Surrogate-model predictions

Compound, Method, Remark, Work of separation [J/m^2]
P6_3/mmc Tc (0001) on P6_3/mmc Ti2InN (10-10), surrogate r²SCAN+rVV10, -, 2.55
Fm-3m YH2(111) on Fm-3m PbF2(111), surrogate r²SCAN+rVV10, this method failed a lab check: work of separation, 0.8
Pm-3m TmIn3(110) on I41md TaAs(001), surrogate r²SCAN+rVV10, -, 2.88
Fm-3m Pb (111) on Pca2_1 PtGeSe (010), surrogate r²SCAN+rVV10, this method failed a lab check: work of separation, 0.92
R-3m KPrS2(0001) on I41/amd CaCrO4(100), surrogate r²SCAN+rVV10, -, 0.46
Ga-terminated Ti2GaC (0001) covered by Mg (0001), surrogate r²SCAN+rVV10, "this method has passed no lab check, and failed one on pairs that react", 1.8
Fm-3m Al (110) on Pm-3m YAg (100), surrogate r²SCAN+rVV10, -, 2.49
Cmcm LaRh (001) on P6_3mc CdBr2 (0001), surrogate r²SCAN+rVV10, this method failed a lab check: work of separation, 0.69
Pm-3m Ba3SnO (100) on P6_3/mmc AuSn (0001), surrogate r²SCAN+rVV10, -, 2.14
Al(111) on HfO2(−111) (baddeleyite structure), surrogate r²SCAN+rVV10, this method failed a lab check: a work of adhesion's change between two substrates, 0.97
P4/mmm TiAl(110) on P63/mmc Ti2AlN(10-10), surrogate r²SCAN+rVV10, -, 2.28
P2/c InTaO4(11-1) on R-3m NaTlO2(10-14), surrogate r²SCAN+rVV10, -, 1.11